crystal; space group; case; method; remark; result
Fm-3m PbS(100) on Fm-3m RbH(100), fit 2; -; -; ML-r2SCAN+rVV10 with HSE06 band edges; -; E_v(PbS) - E_v(RbH) 1.68 eV
Na2Ge2Se3; C2/c; -; ML-HSE06; -; predicted energy band gap 1.70 eV
Li2Si2O5; Pbcn; -; ML-r2SCAN+rVV10; -; E_f -2.89 eV per atom
AgMg2GaS4; P1; -; ML-HSE06+D3; -; predicted energy band gap 3.38 eV
YAg2SnTe4; R-3m; -; ML-r²SCAN; -; shear elastic modulus 17.6 GPa
YGa2N3; Cmc21; -; ML-r²SCAN; -; conduction-band effective mass 0.30 m_0
Y4PdS2; Cmcm; -; ML-r²SCAN; -; Drude plasma energy ħΩ_p 2.47 eV
Hf2Mn2GaC3; P6_3/mmc; (0001) slab; ML-r²SCAN; -; vacuum work function 4.43 eV
YZnAsO; P4/nmm; -; ML-r²SCAN; -; r2SCAN-calculated ε_inf 8.9
L21 Co2NbGa; -; -; ML-r²SCAN; -; bulk modulus B_0 208 GPa
Ibam SiS2(010) on Pm-3m Ca3SnO(110); -; -; ML-r2SCAN+rVV10 with HSE06 band edges; -; E_v(SiS2) - E_v(Ca3SnO) -3.63 eV
SrYF5; C2/c; Li on Sr's site; ML-HSE06; further charges may be stable; trap level E_t − E_v (0/-) 1.27 eV
SmPbRh; P-62m; (11-21) surface; ML-r²SCAN; -; γ_surf 1.01 J m⁻²
Fe(110) on CaSnO3(001) (orthorhombic perovskite structure); -; -; ML-r2SCAN+rVV10 with HSE06 band edges; -; φ_Bn 0.33 eV
Mo(110) deposited on BiOCl(001); -; -; ML-r2SCAN+rVV10 with HSE06 band edges; -; φ_Bn -0.10 eV
Mg2La4SeS7; Cm; -; ML-r²SCAN; -; E_f -2.22 eV per atom
Zr3Bi on a-HfO2; -; -; ML-r²SCAN; a learned potential made the glass; W_sep (unrelaxed) 2.19 J m⁻²
Ca2Y3Al4ZnCu4; I4/mmm; -; ML-r²SCAN; -; α_V/3 at room temperature 14.5 ×10⁻⁶ K⁻¹
Ta3Se4; P6_3/m; Ta_Se + Se_Ta antisite pair, charge: 0; ML-r²SCAN; -; site-exchange energy for two neighboring atoms 7.03 eV
MoCoP2; P6_3/mmc; -; ML-r²SCAN; -; shear elastic modulus 133 GPa
Pt(001) deposited on RuO2(110); -; -; ML-r2SCAN+rVV10; this method failed a lab check; separation work 2.05 J m⁻²
O-terminated diamond(111)–IrTe2 interface; -; -; ML-r²SCAN; -; interface energy -1.42 J m⁻²
Ge with an a-Pr0.6Zr0.4O1.03N0.44 overlayer; -; -; ML-r2SCAN with hybrid band edges; "a learned potential made the glass; this method failed a lab check; 4f levels left out"; E_c(Pr0.6Zr0.4O1.03N0.44) - E_c(Ge) 1.86 eV
YC3N5; P2_1/c; -; ML-r²SCAN; -; r2SCAN-calculated ε_inf 4.31